ML-PBEsol+U gives ZrPbLi<sub>2</sub>F<sub>8</sub> [I-4] an ε<sub>s</sub> of 14.7.
ML-DFT (r2SCAN) gives WAg<sub>6</sub>Se<sub>6</sub> [R-3] an ε<sub>s</sub> of 19.5.
ML-r2SCAN and HSE06 predicts that WAlLa<sub>2</sub>N<sub>5</sub> [P1] has an ε<sub>s</sub> of 24.3.
ML-DFT (r2SCAN) gives Sr<sub>2</sub>GeO<sub>2</sub>S<sub>2</sub> [P2<sub>1</sub>/m] an ε<sub>s</sub> of 10.6.